Estimated by a model fitted to DFT

- Si, Cu_i migration, +2 charge state: ML-HSE06 migration barrier 0.27 eV